Machine-learning estimates, not calculations

polar orthorhombic HfO2 (Pca21), substitutional Cd on the Hf sublattice next to an extra, interstitial K atom by estimated HSE06 (remark: shallow levels aren't counted) → CBM-referenced depth of ε(-1/-3) 0.17 eV
4H-SiC, Fe_i defect next to the Mg_Si substitutional defect by ML-estimated HSE06 → binding energy at E_F = mid-gap 1.67 eV